Task: estimate the ML-r²SCAN with HSE06's shift result for a-Al₀.₇Sc₀.₃O₁.₂₂₅N₀.₁₈₃ (remark: a learned potential made the glass; this method failed a lab check).
Answer: predicted Tauc gap 4.91 eV

Q: What does ML-r²SCAN with HSE06's shift give for amorphous Ge63Ba19Bi11Ti7 oxide (remark: a learned potential made the glass; this method failed a lab check)?
A: The predicted Tauc gap is 4.41 eV.

Q: What does ML-r²SCAN with HSE06's shift give for amorphous Si52K26Co22 oxide (remark: a learned potential made the glass; this method failed a lab check)?
A: The predicted Tauc gap is 4.43 eV.

Q: What does ML-r²SCAN with HSE06's shift give for a-(HfO₂)₀.₈₄₅(Al₂O₃)₀.₀₇(TiO₂)₀.₀₈₆ (remark: a learned potential made the glass; this method failed a lab check)?
A: The predicted Tauc gap is 4.43 eV.

Q: What does ML-r²SCAN with HSE06's shift give for a-Y₁₅As₂₆Se₅₉ (at.%) (remark: a learned potential made the glass; this method failed a lab check)?
A: The predicted Tauc gap is 1.74 eV.

Task: estimate the ML-r²SCAN with HSE06's shift result for amorphous Hf63Si24Ti13 oxynitride with 20% N (remark: a learned potential made the glass; this method failed a lab check).
Answer: predicted Tauc gap 3.64 eV

Task: estimate the ML-r²SCAN with HSE06's shift result for amorphous Ta50P31Ge19 oxide (remark: a learned potential made the glass; this method failed a lab check).
Answer: predicted Tauc gap 4.92 eV

Q: What does ML-r²SCAN with HSE06's shift give for a-Ta₂₃Sb₆P₆₅Te₆ (at.%) (remark: a learned potential made the glass; this method failed a lab check)?
A: The predicted Tauc gap is 1.67 eV.

Task: estimate the ML-r²SCAN with HSE06's shift result for non-crystalline HfO2–Nb2O5–Al2O3 (81 mol% HfO2, 11.9 mol% Nb2O5, 7.1 mol% Al2O3) (remark: a learned potential made the glass; this method failed a lab check).
Answer: predicted Tauc gap 4.39 eV

Q: What does ML-r²SCAN with HSE06's shift give for a-(HfO₂)₀.₇₃₄(Y₂O₃)₀.₂₆₆ (remark: a learned potential made the glass; this method failed a lab check)?
A: The predicted Tauc gap is 5.49 eV.

Task: estimate the ML-r²SCAN with HSE06's shift result for a-(SnO₂)₀.₇₄₆(CaO)₀.₁₂₄(SiO₂)₀.₀₉₃(Nb₂O₅)₀.₀₃₆ (remark: a learned potential made the glass; this method failed a lab check).
Answer: predicted Tauc gap 3.04 eV

Task: estimate the ML-r²SCAN with HSE06's shift result for amorphous Sc52Sb48 oxide (remark: a learned potential made the glass; this method failed a lab check).
Answer: predicted Tauc gap 3.99 eV

Q: What does ML-r²SCAN with HSE06's shift give for a-(SrO)₀.₄₂₅(HfO₂)₀.₄₂₅(Nb₂O₅)₀.₁₄₉ (remark: a learned potential made the glass; this method failed a lab check)?
A: The predicted Tauc gap is 4.74 eV.

Task: estimate the ML-r²SCAN with HSE06's shift result for amorphous Sn78B22 oxynitride with 67% N (remark: a learned potential made the glass; this method failed a lab check).
Answer: predicted Tauc gap 1.81 eV

Task: estimate the ML-r²SCAN with HSE06's shift result for a-(Ta₂O₅)₀.₃₄₂(BaO)₀.₆₅₈ (remark: a learned potential made the glass; this method failed a lab check).
Answer: predicted Tauc gap 5.26 eV

Task: estimate the ML-r²SCAN with HSE06's shift result for a-Ca₃₂As₂₅Te₂₆Se₁₇ (at.%) (remark: a learned potential made the glass; this method failed a lab check).
Answer: predicted Tauc gap 1.60 eV